Crystal, Space group, Theory, Isochoric specific heat at 298 K [J/(g K)]
hexagonal C₆H₆N₉Na₃O₃, "P-62c, hexagonal", ML-r²SCAN+rVV10, 1.08
rhombohedral Co₂P₂Sr, "R-3m, rhombohedral", ML-r²SCAN, 0.414
Zr2AlN, P63/mmc, ML-r²SCAN, 0.379
Mg4MoO6, R-3c, ML-r²SCAN, 0.711
monoclinic AgCuSb₂Se₄, "C2/c, monoclinic", ML-r²SCAN, 0.264
monoclinic GeI₄Sr₄, "C2/m, monoclinic", ML-r²SCAN+rVV10, 0.239
monoclinic Be₁₈In₈O₅, "Cm, monoclinic", ML-r²SCAN, 0.486
CsGa, P-43n, ML-r²SCAN, 0.243
trigonal Cu₂F₆Pd, "P-31m, trigonal", ML-r²SCAN, 0.559
trigonal CdO₆Ta₂, "P-31m, trigonal", ML-r²SCAN, 0.300
monoclinic Br₄CeCs₂F₂, "C2/m, monoclinic", ML-r²SCAN+rVV10, 0.281
triclinic C₅H₇CdY₂N₃O₃, "P-1, triclinic", ML-r²SCAN+rVV10, 0.643